Machine-learning estimates, not calculations

When zircon-type TbVO4 (100) covered by trigonal Hf2N2S (0001) is calculated with ML-r2SCAN+rVV10, the work of separation is 1.2 J/m². When hexagonal K3Sb (0001) covered by rock-salt PaN (111) is calculated with ML-r2SCAN+rVV10 (remark: this method failed a lab check: work of separation), the work of separation is 0.6 J/m². We ran ML-r2SCAN+rVV10 on orthorhombic Ca2Sn (001) covered by rhombohedral KDyS2 (10-11) and found that its work of separation is 0.9 J/m². We ran ML-r2SCAN+rVV10 on AlB2-type YbSi2 (11-21) covered by cubic Co2MnSi (110) and found that its work of separation is 3.1 J/m². When orthorhombic Zn2SnO4 (010) [spinel (110)] covered by cubic InP (110) is calculated with ML-r2SCAN+rVV10, the work of separation is 1.7 J/m². We ran ML-r2SCAN+rVV10 on rock-salt LaBi (100) covered by L12 HfIr3 (111) and found that its work of separation is 2.5 J/m². We ran ML-r2SCAN+rVV10 on hexagonal ZnO (11-20) covered by tetragonal Pt3Ge (112) (remark: this method failed a lab check: work of separation) and found that its work of separation is 1.6 J/m². When tetragonal BaNb4O6 (001) covered by tetragonal SrNb4O6 (001) is calculated with ML-r2SCAN+rVV10, the work of separation is 2.7 J/m². When delafossite PtCoO2 (11-20) covered by tetragonal TaP (101) is calculated with ML-r2SCAN+rVV10, the work of separation is 2.8 J/m². When Ir(001) on NiSi(011) (MnP structure) is calculated with ML-r2SCAN+rVV10 (remark: this method has passed no lab check, and failed one on pairs that react), the work of separation is 4.8 J/m². We ran ML-r2SCAN+rVV10 on Pnma HfSi(001) on Cmmm Nb5B6(010) and found that its work of separation is 3.9 J/m². When orthorhombic VB (010) covered by cubic ScB12 (110) is calculated with ML-r2SCAN+rVV10, the work of separation is 5.8 J/m².